Estimates for ideal, clean interfaces

* Si-terminated lanthanum oxyorthosilicate (010) with a silver (001) overlayer: ML-predicted r²SCAN+rVV10 (remark: this method failed a lab check: a work of adhesion's change between two substrates) work of separation 0.65 J/m²
* platinum (111) [Fm-3m] grown on ZnO2H2 (010) [P212121]: ML-predicted r²SCAN+rVV10 (remark: this method failed a lab check: work of separation) work of separation 1.48 J/m²
* diniobium carbide (01−12) with a barium (110) overlayer: ML-predicted r²SCAN+rVV10 (remark: this method has passed no lab check, and failed one on pairs that react) work of separation 1.65 J/m²
* P4/mcc TaTe4(100) on I4/mmm Ba2ZrO4(001): ML-predicted r²SCAN+rVV10 (remark: this method failed a lab check: work of separation) work of separation 0.41 J/m²
* Cmcm NbB(001) on Fm-3m Ni(111): ML-predicted r²SCAN+rVV10 work of separation 4.29 J/m²
* Pm-3m FeCo(110) on I4/mcm Mo2B(211): ML-predicted r²SCAN+rVV10 work of separation 5.09 J/m²
* aluminum diboride (0001) [P6/mmm] grown on LaMg3 (111) [Fm-3m]: ML-predicted r²SCAN+rVV10 work of separation 3.35 J/m²
* Bi2In4S9 (100) [P21/m] grown on thorium oxysulfide (001) [P4/nmm]: ML-predicted r²SCAN+rVV10 work of separation 0.49 J/m²